| compound | method | remark | result |
|---|---|---|---|
| amorphous Si17.5Ta14.1Y2O52.4N13.9 | ML-r²SCAN | a learned potential made the glass | estimated Eg (with band tails) 2.77 eV |
| crystalline IrNb on amorphous HfO2 with 7 O/nm² between them | ML-r²SCAN | a learned potential made the glass | unrelaxed interfacial separation energy per unit area 3.63 J/m2 |